Estimates, from a fitted model

In addition, the ML-estimated ion-clamped dielectric constant of Hg$_{2}$PIBr$_{10}$ is 4.53.